Calculated results with some random noise added

Q: What does approximate r2SCAN give for Fe_int^0 in HfO2 (monoclinic, unpaired electrons: 2)?
A: The migration energy (within the (1 0 0) plane) is 1.74 eV.

Task: estimate the approximate HSE06 result for F on the O sublattice paired with F on the O sublattice at nearest-neighbour distance in monoclinic ZrO2.
Answer: binding energy, neutral complex from neutral partners 0.41 eV

Q: What does approximate HSE06 give for the first-neighbour pair formed by Ge occupying one Al site and Ca on the Al sublattice in α-Al2O3 (remark: some electrons of Ca_Al–Ge_Al(-3) may be the host's own)?
A: The transition level for -2/-3 relative to the VBM is 7.85 eV.